Estimated by a model fitted to DFT

According to ML-estimated HSE06, a Ta atom occupying a Hf lattice site next to an interstitial vanadium atom in monoclinic hafnium dioxide has a binding energy (positive if they attract) (Ta_Hf(0) + vanadium_i(0) → Ta_Hf–vanadium_i(0)) of 0.65 eV. According to ML-estimated HSE06, a Hf atom occupying an Al lattice site next to a Zn atom occupying an Al lattice site (Hf_{Al}–Zn_{Al}) in θ-aluminium oxide (C2/m) has a binding energy (positive if they attract) (Hf_Al(-1) + Zn_Al(-1) → Hf_Al–Zn_Al(-2)) of -0.16 eV.